Estimates, from a fitted model

Columns: ML-estimated electrical resistivity [μΩ cm]; ML-estimated enthalpy of formation from the elements [eV atom⁻¹]; ML-estimated Debye characteristic temperature [kelvins]; ML-estimated bulk modulus [gigapascals]
AuMn9B4 (space group I4/mcm): 174 -0.24 500 173
CaCoGe3: 44.9 -0.42 310 81
Sn2Li3: 41.2 -0.37 270 32.0
ScTi4N6: 146 -1.76 770 238
NbGePd: 138 -0.53 310 178
Nb1.1925Fe3.5775Te4 (space group I4/m): 384 -0.28 200 39.1
ErWO2: 99 -2.41 340 191
MgMn4Cu (space group P2/c): 97 0.01 380 95
Mo3Ge7: 87 -0.15 510 163
Ru4Rh2O: 22.2 -0.20 440 285
La2Al2Sn: 88 -0.69 280 63
Ni6Sn5: 27.9 -0.29 320 131
LuNbGe: 94 -0.70 270 117
Er2InFe2: 115 -0.30 260 79
NiRhO2 (space group R-3m): 9.1 -0.98 440 198
Hf4GaC3: 36.8 -1.00 460 191
Ru7Zn3: 34.5 -0.01 410 229
Al20P3: 16.8 -0.13 450 82
CoPtSi: 128 -0.55 340 232
CeAl2.6Ga0.4Pt: 75 -0.91 310 99
PrCo4Sb12: 127 -0.27 300 91